Estimates, from a fitted model

Columns: ML-estimated energy gap [eV]; ML-estimated Debye temperature Θ_D [K]
Cd4As2Cl3, 1.9 177
Ba2ScGaS5, 2.9 287
holmium terbium titanium oxide (Ho1.88Tb0.12Ti2O7), 3.6 522
Yb5SbI4, 1.3 147
GaMgAsO5, 5.2 485
Cu2ZnSn0.6Si0.4S4, 1.9 324
Tl3Tm3K2SiTe9, 1.2 142
copper iron chromium oxide (Cu0.85Fe0.15CrO2), 2.9 458